Output of a DFT surrogate for real and hypothetical materials (not calculations):

With ML-r2SCAN+rVV10, we obtain for two-layer InTe (remark: this method failed a lab check) a work of separation of 0.229 J m-2. With ML-r2SCAN+rVV10, we obtain for two-layer GaSnTe (remark: this method failed a lab check) a work of separation of 0.243 J m-2. Calculations on two-layer AlBTe3 with ML-r2SCAN+rVV10 (remark: this method failed a lab check) yield a work of separation of 0.263 J m-2. With ML-r2SCAN+rVV10, we obtain for two-layer PdSeO3 (remark: this method failed a lab check) a work of separation of 0.408 J m-2. With ML-r2SCAN+rVV10, we obtain for two-layer BiTiI (remark: this method failed a lab check) a work of separation of 0.282 J m-2. With ML-r2SCAN+rVV10, we obtain for two-layer CsSn5Cl11 (remark: this method failed a lab check) a work of separation of 0.283 J m-2. Calculations on bilayer MoCu2Se4 with ML-r2SCAN+rVV10 (remark: this method failed a lab check) yield a work of separation of 0.316 J m-2. Calculations on two-layer HfSe3 with ML-r2SCAN+rVV10 (remark: this method failed a lab check) yield a work of separation of 0.339 J m-2. With ML-r2SCAN+rVV10, we obtain for two-layer MnC4H2O4(H2O)2 (remark: this method failed a lab check) a work of separation of 0.483 J m-2. Calculations on two-layer CrPdP2S6 with ML-r2SCAN+rVV10 (remark: this method failed a lab check) yield a work of separation of 0.270 J m-2. Calculations on bilayer Ge2Sb2Te5 with ML-r2SCAN+rVV10 (remark: this method failed a lab check) yield a work of separation of 0.333 J m-2. With ML-r2SCAN+rVV10, we obtain for bilayer NiC4N2H8Sb4 (remark: this method failed a lab check) a work of separation of 0.314 J m-2.